Estimated by a model fitted to DFT

We ran ML-estimated r²SCAN+rVV10 on orthorhombic CuTe(001) on orthorhombic SrCaSi(001) (remark: this method failed a lab check: work of separation) and found that its work of separation W_sep is 1.08 J m-2.

We ran ML-estimated r²SCAN+rVV10 on NaCl-type PaN(100) on tetragonal Hf3Te2(001) and found that its work of separation W_sep is 1.25 J m-2.

We ran ML-estimated r²SCAN+rVV10 on cubic HoTl(110) on hexagonal La(0001) and found that its work of separation W_sep is 1.96 J m-2.

When Mg(0001) on an OsO2(110) substrate is calculated with ML-estimated r²SCAN+rVV10 (remark: this method has passed no lab check, and failed one on pairs that react), the work of separation W_sep is 2.77 J m-2.

We ran ML-estimated r²SCAN+rVV10 on cubic TiN(100) on cubic BaSnO3(110) (remark: this method failed a lab check: work of separation) and found that its work of separation W_sep is 2.28 J m-2.

We ran ML-estimated r²SCAN+rVV10 on delafossite PtCoO2(0001) on fcc Cu(100) and found that its work of separation W_sep is 5.11 J m-2.

When tetragonal FePd(101) on cubic CuCl(110) is calculated with ML-estimated r²SCAN+rVV10 (remark: this method failed a lab check: work of separation), the work of separation W_sep is 1.11 J m-2.

When Al(111) on a N-terminated Ta2N(11−21) substrate is calculated with ML-estimated r²SCAN+rVV10 (remark: this method has passed no lab check, and failed one on pairs that react), the work of separation W_sep is 1.9 J m-2.

When face-centered cubic Au(111) on cubic CuI(111)A is calculated with ML-estimated r²SCAN+rVV10 (remark: this method failed a lab check: work of separation), the work of separation W_sep is 0.86 J m-2.

When P21212 Pd7Se4(010) on Pmmn Cu3Ge(100) is calculated with ML-estimated r²SCAN+rVV10, the work of separation W_sep is 2.23 J m-2.

When Sc(0001) on a Ta-terminated Ta2N(10−11) substrate is calculated with ML-estimated r²SCAN+rVV10 (remark: this method has passed no lab check, and failed one on pairs that react), the work of separation W_sep is 3.99 J m-2.

We ran ML-estimated r²SCAN+rVV10 on hexagonal MnTe(10-10) on hexagonal SrAgP(10-10) and found that its work of separation W_sep is 0.7 J m-2.